# Approximate values from a learned model (not simulated directly)

Calculations on an a-Zr0.9Sn0.1O2 gate dielectric on 4H-SiC with ML-r²SCAN with hybrid band edges (remark: a learned potential made the glass; this method failed a lab check) yield an electron barrier of 0.15 eV. Calculations on palladium (001) in contact with calcium tungstate (001) (scheelite structure) with ML-r²SCAN+rVV10 with HSE06 band edges yield an electron barrier of 1.73 eV. With ML-HSE06+SOC, we obtain for Cd0.375Mg0.625S0.9375Te0.0625/ZnxCd1−xS (x = 0.375), (001) orientation, at the in-plane lattice constant of GaAs (remark: this method failed a lab check) an electron barrier from the first layer into the second of -0.46 eV. With ML-HSE06+SOC, we obtain for Al0.375Ga0.625As/Al0.75Ga0.25As0.5625P0.4375 on InP(001) (remark: this method failed a lab check) a hole barrier from the first layer into the second of 0.31 eV. With ML-r²SCAN, we obtain for AgAlS2 [C2/m] (remark: without LO-TO splitting) a highest zone-center phonon frequency of 477 cm-1. Calculations on K3TlF6 [I4/mmm] with ML-HSE yield an electronic permittivity of 1.97. Calculations on an isolated Rh impurity in Fe (elemental iron) [Im-3m] with ML-r²SCAN yield a heat of solution from its element of -0.01 eV. With ML-r²SCAN, we obtain for an isolated Mg impurity in bcc elemental tantalum a heat of solution from its element of 1.17 eV. With ML-r²SCAN, we obtain for the Hf5Si3–Ga2AsSb (110) interface an interface energy of 0.64 J/m². Calculations on AlSi3N5 [P21/c] (temperature: 300) with ML-r²SCAN yield a mean lattice thermal conductivity with one isotope of each element at 300 K by the Boltzmann equation in r2SCAN of 54 W/(m K). With ML-r²SCAN+rVV10 with HSE06 band edges, we obtain for strontium (001) in contact with gallium oxide (100) (β-gallia structure) an electron barrier of -0.28 eV. Calculations on Ca3Fe2Si4SO15 [Cc] with ML-HSE yield an estimated band gap of 3.77 eV.